Read every value below as a machine-learned estimate of what the stated method would give, not as a calculation or measurement. Some random noise has been added.

With the estimated HSE06 functional, the binding energy of the complex (neutral defects, positive = bound) for a calcium–boron defect pair (Ca_Ge–Bᵢ) in germanium (Ge) works out to 3.4 eV.
Question: For interstitial Pt trapped by a complex of one vacancy and three Al on adjoining lattice sites in diamond-cubic Ge (Fd-3m) (remark: all defects neutral), what is the interstitial-to-cluster binding energy in estimated HSE06? Answer: 4.4 eV.
The estimated HSE06 number for the binding energy for neutral defects (positive if bound) of an Ag–Nb defect pair (Agᵢ–Nbᵢ) in HfSiO₄ (hafnium silicate) (I4₁/amd, tetragonal) is 0.34 eV.
We consider the Au(111)-on-Ti-terminated Ti<sub>2</sub>SC(0001) (211 MAX type) interface carrying an amount of C equivalent to 0.33 ML (remark: this method has passed no lab check, and failed one on pairs that react), for which the estimated r2SCAN+rVV10 relaxed adhesion energy (work per area to split the interface, minimized over which surface keeps the impurity) is 2.56 J/m^2.
With estimated r2SCAN+rVV10, the interfacial work of separation for the Al<sub>3</sub>Sc(111)/Ta<sub>2</sub>C(01-11) (anti-CdI2 type) interface after the addition of 1.0e15 atoms/cm² of Si (remark: this method has passed no lab check, and failed one on pairs that react) is about 1.9 J/m^2.
As for a defect pair of the germanium vacancy and substitutional fluorine on the silicon site in zinc-blende Si0.5Ge0.5 (an ordered alloy), the binding energy (positive if they attract) (between neutral defects) with estimated HSE06 comes out at about 1.1 eV.
Evaluating the complex binding energy (energy released on pairing) for neutral pair from neutral constituents for v_In–Bi_In in CuAu-I ordered InGaAs2 (P-4m2, ordered alloy) with estimated HSE06 gives 1.87 eV.
The pair binding energy for neutral defects (positive = bound) obtained with estimated HSE06 for La on B's site next to interstitial Ru in BN (F-43m) is about 1.1 eV.
Our estimated HSE06 estimate of the binding energy (positive if they attract) (between neutral defects) for Au incorporated on the Ce sublattice neighboring B incorporated on the Ce sublattice in ceria (CeO₂) is 0.4 eV.
We consider the W interstitial paired with an As dopant on an O site in rutile O2Ti (#136), for which the estimated HSE06 binding energy (positive if bound) for neutral pair from neutral constituents is 1.5 eV.
Estimated HSE06 puts the binding energy E_b (energy cost of separating the pair) for neutral pair from neutral constituents for a defect pair of a C substitutional on O and a Ca substitutional on Hf in m-HfO2 at 2.2 eV.
Evaluating the full dissociation energy (cost of separating the cluster into a vacancy and individual dopants, all neutral) for a vacancy decorated with one Bi and three Se on adjacent substitutional sites in Si-I with estimated HSE06 gives 9.8 eV.
Our estimated r²SCAN estimate of the interfacial dopant segregation energy for Sb substituting for Ge at the junction of Ni<sub>2</sub>Ge and Ge(001) (remark: an idealized interface) is about -1.1 eV.
